Machine-learning estimates, not calculations

compound; symmetry; case; method; migration barrier [eV]
HfO4Si; I41/amd, No. 141; Mn_i diffusion, zircon-type, charge state +1; estimated HSE06; 0.7
GeO2; P42/mnm; Mn migration by the interstitial mechanism, rutile, charge +2; ML-predicted r2SCAN; 0.44
BeO; P63mc; C migration by the vacancy mechanism, wurtzite, on O's site, paired with a vacancy of O, charge -2; surrogate r2SCAN; 5.3
GaN; P63mc, No. 186; Ag_i diffusion, wurtzite, charge state +1; surrogate r2SCAN; 0.75
GaSb; F-43m; Mo migration by the interstitial mechanism, zinc-blende, charge +2; estimated r2SCAN; 1.08
Y2O3; Ia-3; Co migration by the interstitial mechanism, bixbyite, charge +3; ML-r2SCAN; 1.54
F3Y; Pnma, No. 62; N_i diffusion, orthorhombic, charge state +1; ML-r2SCAN; 0.92
GaP; F-43m, No. 216; Br_i diffusion, zinc-blende, charge state +3; ML-predicted r2SCAN; 1.7
O2Ti; P42/mnm, No. 136; Ga_i diffusion, rutile, charge state +1; estimated HSE06; 0.79
Cu2O; Pn-3m, No. 224; Fe_i diffusion, cuprite, charge state +3; ML-r2SCAN; 0.67
AsGa; F-43m, No. 216; Fe_i diffusion, zinc-blende, charge state +3; ML-HSE06; 0.92
NZr; Fm-3m, No. 225; migration of the Pt_Zr–v_Zr pair, rock-salt; ML-estimated r2SCAN; 3.69